These calculated values have been blurred a little, so none is exact.

For the E(P site, 2nd In₀.₅Al₀.₅P atomic layer) − E(main interface site) for Bi in place of P at the interface of In0.5Al0.5P on In0.5Ga0.5P(001) (1.55×10¹⁴ per cm²), the approximate DFT-r2SCAN value is about 0.20 eV.
Approximate r2SCAN+rVV10 with HSE06 band edges | F-43m ScNiBi(110) on Fm-3m K2S(110) | conduction band offset (ScNiBi relative to K₂S) | about 0.4 eV
Entry for a defect pair of scandium on the zirconium site and fluorine on the oxygen site (Sc_Zr–F_O) in baddeleyite (zirconium oxide): approximate DFT-r2SCAN lowest energy found at a separation of 3.75 Å relative to the nearest-neighbor pair (charge state 0) = about 0.46 eV.
For the charge-state transition level (+/0) referenced to the VBM of a defect pair of the nitrogen vacancy and carbon on the nitrogen site (V_N–C_N) in wurtzite aluminium nitride, approximate DFT-r2SCAN yields 0.99 eV.
Approximate HSE06+SOC | Al0.25Ga0.75N/In0.125Al0.875N on GaN(0001) | conduction band offset (In₀.₁₂₅Al₀.₈₇₅N relative to Al₀.₂₅Ga₀.₇₅N) | about 0.49 eV
For a zirconium disilicide/gallium arsenide (110) Schottky junction (remark: this method failed a lab check: a barrier's change between two contacts on one III–V crystal; this method failed a lab check: a barrier's change between two nitrides or other such compounds on Si or Ge), we find the approximate r2SCAN with HSE06 band edges ΦBn to be about 0.89 eV.
The approximate DFT-r2SCAN prediction for the segregation energy from bulk Si₀.₅Ge₀.₅ of boron replacing germanium or silicon at the interface of Si₀.₅Ge₀.₅ grown on (001)-oriented germanium (at a coverage of 1.55 × 10¹⁴ atoms cm⁻²) (remark: the alloy is an ordered stand-in) is about 0.0 eV.
Q: What is the approximate r2SCAN+rVV10 with HSE06 band edges ΦBp for I4/mcm Zr2Ni(110) on P212121 GeF2(101) (remark: this method failed a lab check: a barrier's change between two metals on one substrate)? A: 3.13 eV.
For reference, the approximate DFT-HSE06 charge-state transition level (2−/3−) referenced to the VBM for a defect pair of titanium on the hafnium site and scandium on the hafnium site (Ti_Hf–Sc_Hf) in o-hafnium dioxide (No. 29) is about 5.3 eV.
For the binding energy for neutral defects (energy cost of separating the pair) for As on Si's site next to S on O's site in alpha-quartz SiO2 (P3221), the approximate DFT-HSE06 value is 1.54 eV.
We consider the Sc-for-Al or Sc-for-Ga substitution at the heterointerface of AlAs on (001)-oriented GaAs (at a coverage of 1.56 × 10¹⁴ atoms cm⁻²), for which the approximate DFT-HSE06 segregation energy from bulk AlAs is 0.07 eV.
What does approximate DFT-HSE06 give for the ΔEm ([0 0 1] direction) of platinum diffusing interstitially in rutile tin(IV) oxide (No. 136, q=+2)? about 1.23 eV.
With the approximate DFT-r2SCAN functional, the binding energy for C_Si⁰ + V_Ge²⁻ -> (C_Si-V_Ge)²⁻ (energy cost of separating the pair) for a defect pair of the germanium vacancy and carbon on the silicon site (V_Ge–C_Si) in zinc blende Si₀.₅Ge₀.₅ (atomically ordered alloy) (remark: C_Si–v_Ge(-2) can rearrange into a lower defect; C_Si(0) can rearrange into a lower defect; v_Ge(-2) can rearrange into a lower defect) works out to about 0.1 eV.
Here the migration barrier for 3D percolation for migration of the B_Si–V_Si pair in 3C-carborundum (No. 216, q=0, unpaired electrons: 1) is given by approximate DFT-HSE06 as about 7.9 eV.
The approximate r2SCAN+rVV10 with HSE06 band edges number for the conduction band offset (BaTiO₃ relative to Pb₂ZrTiO₆) of P4mm BaTiO3(100) on I4mm Pb2ZrTiO6(110) [perovskite (100)] is about -1.06 eV.
The short answer is that the approximate DFT-HSE06 highest transition state energy for dopant hopping for migration of the Si_In–V_In pair in zinc blende indium monophosphide (No. 216, q=-2) is about 3.2 eV.
The approximate DFT-r2SCAN prediction for the energy of segregation from the germanium interior to the interface of indium replacing germanium or silicon at the interface of Si₀.₅Ge₀.₅ grown on (001)-oriented germanium (at a coverage of 0.78 × 10¹⁴ atoms cm⁻²) (remark: the alloy is an ordered stand-in) is about 0.03 eV.
